CO2N2F has an ML-estimated average atomic volume that is 12.93 Å³.
The room-temperature ML-estimated atomic volume of Mn7Cu3O15 is 10.09 Å³.